Predictions of a model fitted to DFT for known or invented materials.

crystal & method & remark & formation energy [eV/atom] \\
\hline
amorphous Hf$_{0.4}$Al$_{0.38}$Ti$_{0.22}$O$_{1.81}$ & ML-r²SCAN+rVV10 & a learned potential made the glass & -3.46 \\
amorphous Si54Na26K20 oxide & ML-r²SCAN+rVV10 & a learned potential made the glass & -2.72 \\
amorphous S79Si21 oxide & ML-r²SCAN+rVV10 & a learned potential made the glass & -1.90 \\
amorphous Sr93Hf7 oxide & ML-r²SCAN+rVV10 & a learned potential made the glass & -2.99 \\
amorphous Sn9Ge3S83Te5 & ML-r²SCAN+rVV10 & a learned potential made the glass & -0.02 \\
amorphous lanthanum aluminum oxynitride (Al/(La+Al) = 0.21, N/(N+O) = 0.6) & ML-r²SCAN+rVV10 & a learned potential made the glass & -2.25 \\
amorphous B$_{0.66}$Si$_{0.34}$O$_{1.67}$ & ML-r²SCAN+rVV10 & a learned potential made the glass & -2.68 \\
amorphous Zr$_{0.83}$As$_{0.17}$ & ML-r²SCAN+rVV10 & a learned potential made the glass & -0.42 \\
amorphous Zr$_{0.59}$Ti$_{0.21}$Si$_{0.12}$La$_{0.08}$O$_{1.96}$ & ML-r²SCAN+rVV10 & a learned potential made the glass & -3.53 \\
amorphous Ta64Al18Zr18 oxide & ML-r²SCAN+rVV10 & a learned potential made the glass & -3.16 \\
amorphous Sn22Ga48S30 & ML-r²SCAN+rVV10 & a learned potential made the glass & -0.24 \\
amorphous Ge$_{0.12}$Sb$_{0.09}$Se$_{0.79}$ & ML-r²SCAN+rVV10 & a learned potential made the glass & -0.07 \\
amorphous Ge$_{0.11}$As$_{0.28}$Te$_{0.61}$ & ML-r²SCAN+rVV10 & a learned potential made the glass & 0.10 \\
amorphous Si–C–N (30 at.% Si, 39 at.% C and 31 at.% N, mass density 2.854 g cm⁻³) & ML-r²SCAN+rVV10 & a learned potential made the glass & -0.24 \\
amorphous Ga$_{0.48}$Ge$_{0.28}$Si$_{0.24}$O$_{1.76}$ & ML-r²SCAN+rVV10 & a learned potential made the glass & -2.12 \\
amorphous Ta$_{0.61}$Mg$_{0.21}$Hf$_{0.18}$O$_{2.095}$ & ML-r²SCAN+rVV10 & a learned potential made the glass & -3.16 \\
amorphous Ag$_{0.08}$Sb$_{0.33}$Se$_{0.59}$ & ML-r²SCAN+rVV10 & a learned potential made the glass & -0.15 \\
amorphous P43Sn37Si20 oxide & ML-r²SCAN+rVV10 & a learned potential made the glass & -2.22 \\
amorphous Si$_{0.24}$Sb$_{0.31}$Te$_{0.39}$Se$_{0.06}$ & ML-r²SCAN+rVV10 & a learned potential made the glass & 0.04 \\
amorphous Si-H (9 at.% H, balance Si, mass density 2.484 g cm⁻³) & ML-r²SCAN+rVV10 & a learned potential made the glass & 0.27 \\
amorphous Ge$_{0.15}$Sb$_{0.12}$P$_{0.14}$Te$_{0.59}$ & ML-r²SCAN+rVV10 & a learned potential made the glass & 0.08 \\
amorphous Bi$_{0.35}$La$_{0.28}$Si$_{0.2}$Ti$_{0.17}$O$_{1.685}$ & ML-r²SCAN+rVV10 & a learned potential made the glass & -2.77 \\
amorphous Mg$_{0.68}$H$_{0.32}$ (mass density 2.068 g cm⁻³) & ML-r²SCAN+rVV10 & a learned potential made the glass & -0.05 \\
amorphous Ni81Ge19 oxide & ML-r²SCAN+rVV10 & a learned potential made the glass & -1.56 \\